Values estimated by a neural network for possibly hypothetical materials (not simulated directly)

ML-HSE06 gives V_Be in monoclinic Al4 Be3 P9 Rb6 Sb3 Si3 (space group C2/m) (remark: further charges may be stable) an E(0/-) - E_VBM of 0.31 eV. ML-r2SCAN with HSE06 band edges predicts that Al on Si's site in Mg2Si2AsP3 (space group C2) (remark: further charges may be stable) has an E(0/-) - E_VBM of 0.14 eV. ML-r2SCAN+rVV10 with HSE06 band edges predicts that Nb_W in rhombohedral tungsten(IV) sulfide (space group R3m) (remark: further charges may be stable) has an E(0/-) - E_VBM of 0.07 eV. ML-r2SCAN+rVV10 with HSE06 band edges gives P on Se's site in Mg2TeSe (space group Cm) (remark: further charges may be stable) an E(0/-) - E_VBM of 0.81 eV.